# Machine-learning estimates for possibly hypothetical materials

At the ML model of a learned potential level, non-crystalline Ge10Sb15Se68S7 shows a density of 4.41 g cm⁻³.